Estimates, from a fitted model

ML-estimated volume per atom [Å³]
GeS3 | 25
FeRbC3N3O3 | 16.6
Bi2BaCs2P4O15 | 16.4
YNdN2 | 15.6
BaCl2H14O2 | 11.7
SnTiRb2S4 | 28
GaOCl10C2 (No. 19) | 27
MgC2(ON)2 | 10.6
CoH8P2IC7O | 13.4
AlNdBaO4 (No. 19) | 14.5
NaTlH9C2N | 11.2
Al18Ge3W2 | 16.6
BiRb2KCl6 | 33
PrSi0.3Sn2.7 | 26
Cs2Ti5Co2P3H19O13 | 11.2
K2BaC2O6 | 15.3
H4C6TeBr3Cl | 17.5
EuIr | 22
GaLiRb2Cl6 | 25
SbH10C2I4ClO2 | 17.8
Zn0.97Mg0.03S | 19.9
Ta4AlTe8 | 27
Cu8Ge | 12.1
YDyBa2O6 | 16.5